Neural-network predictions for known or invented materials (not calculations):

Task: estimate the ML-r²SCAN+rVV10 with HSE06 band edges result for monoclinic BiScO$_3$(010) on β-KBiS$_2$(10$\bar{1}$4).
Answer: VBO (BiScO$_3$ relative to KBiS$_2$) -1.22 eV

Task: estimate the ML-r²SCAN+rVV10 with HSE06 band edges result for R3m MoS2(0001) on P63mc CdBr2(0001) [4H polytype].
Answer: VBO (MoS$_2$ relative to CdBr$_2$) 2.23 eV